Estimated by a model fitted to DFT

We ran surrogate HSE06 on Ca on Ga's site next to Ta on Ga's site in wurtzite GaN and found that its binding energy of the complex formed via Ca_Ga(-1) + Ta_Ga(+1) → Ca_Ga–Ta_Ga(0) is 0.71 eV.

When a nearest-neighbor pair of Lu in place of one Hf atom and Li substituting for Hf in HfO2 in Pca21 is calculated with ML-estimated HSE06, the binding energy with pair and constituents neutral is 1.06 eV.

We ran surrogate HSE06 on a nitrogen interstitial beside a vacant aluminum site in wurtzite AlN in P63mc and found that its binding energy in the neutral charge state is 4.38 eV.

When a complex of Te on the O sublattice and the Al vacancy at nearest-neighbour separation in θ-Al2O3 is calculated with estimated HSE06, the association energy for Te_O(+3) + v_Al(+1) → Te_O–v_Al(+4) is 7.8 eV.

When the F_C-C_i pair in diamond is calculated with ML-predicted HSE06, the binding energy (positive if they attract) (between neutral defects) is 6.58 eV.

We ran ML-estimated HSE06 on one Sn atom in place of a host Si atom next to the C vacancy in 4H-SiC in P63mc and found that its binding energy (positive if they attract) (Fermi level at mid-gap) is 1.42 eV.